Machine-learning estimates, not calculations

At the ML-estimated r2SCAN+rVV10 level, the tetragonal PaAs2(001)/tetragonal RuO2(110) interface shows a work of separation of 2.73 J/m².

At the ML-estimated r2SCAN+rVV10 level, Pm-3m HoTl(110) on Pm-3m NdHg(110) shows a work of separation of 2.13 J/m².

At the ML-estimated r2SCAN+rVV10 level, the cubic ScPt3(100)/trigonal La2O2S(01-11) interface (remark: this method failed a lab check: work of separation) shows a work of separation of 1.55 J/m².

At the ML-estimated r2SCAN+rVV10 level, the orthorhombic Ni3B(010)/cubic La(100) interface shows a work of separation of 3.91 J/m².

At the ML-estimated r2SCAN+rVV10 level, the hexagonal ZrB2(0001)/tetragonal FePt(101) interface shows a work of separation of 4.64 J/m².

According to ML-estimated r2SCAN+rVV10, Im-3m Mo(110) on P63/mmc LaSeF(10-10) (remark: this method failed a lab check: work of separation) has a work of separation of 0.58 J/m².

At the ML-estimated r2SCAN+rVV10 level, the tetragonal Ta2Si(112)/cubic BaF2(111) interface (remark: this method failed a lab check: work of separation) shows a work of separation of 0.87 J/m².

According to ML-estimated r2SCAN+rVV10, the cubic MgAu(111)/tetragonal Si3Ge(110) [diamond structure (100)] interface (remark: this method failed a lab check: work of separation) has a work of separation of 2.14 J/m².

At the ML-estimated r2SCAN+rVV10 level, Cmcm TiSi2(010) on Pm-3m Sr3BiN(110) (remark: this method failed a lab check: work of separation) shows a work of separation of 1.03 J/m².

According to ML-estimated r2SCAN+rVV10, Y(0001) on Al-ended AlB2(0001) (aluminium diboride structure) (remark: this method has passed no lab check, and failed one on pairs that react) has a work of separation of 2.84 J/m².

At the ML-estimated r2SCAN+rVV10 level, Im-3m W(111) on Cmc21 ZrGeTe4(010) (remark: this method failed a lab check: work of separation) shows a work of separation of 1.97 J/m².

At the ML-estimated r2SCAN+rVV10 level, Ta-terminated TaB2(0001) with an Y(0001) overlayer (remark: this method has passed no lab check, and failed one on pairs that react) shows a work of separation of 3.34 J/m².